Q: What does ML-DFT-r2SCAN give for F6MgRa2 (I4/mmm)?
A: The bulk modulus B is 65 GPa.

Q: What does ML-DFT-r2SCAN give for Li23Nd6Si (Fm-3m)?
A: The bulk modulus B is 20.4 GPa.